Estimates, from a fitted model

For each compound: ML-estimated electrical resistivity [μΩ cm]; ML-estimated melting point [kelvins]; ML-estimated formation enthalpy [eV/atom]; ML-estimated atomic volume [Å³/atom]
Ce$_3$In$_{0.2}$Ga$_{0.8}$C$_{0.934}$N$_{0.025}$: 194 1400 -0.51 26
HoMn$_6$Ge$_5$Si: 139 1500 -0.34 14.6
HfBi: 95 1700 -0.44 25
SbOs$_2$: 89 2100 0.16 17.0
Mo$_{0.97}$Rh$_{0.03}$: 8.9 2700 -0.01 15.5
CeAgTl$_3$: 57 970 -0.30 26
BaCo$_{1.8}$Rh$_{0.2}$Al$_9$: 17.1 1400 -0.39 18.1
Fe$_{21}$Al$_6$Sb$_2$: 98 1500 -0.15 12.9